Calculated results with some random noise added

approximate DFT-HSE06 run on monoclinic HfO2, Ca(Hf)-Ba(Hf) associate (remark: the host may rearrange around Ba_Hf–Ca_Hf(0); the host may rearrange around Ba_Hf–Ca_Hf(-2)) finished: transition level ε(2−/0) measured from the VBM = 1.47 eV